Machine-learning estimates

ML-r²SCAN run on Sr2Rh [I4/mcm] finished: bulk modulus K = 35.7 GPa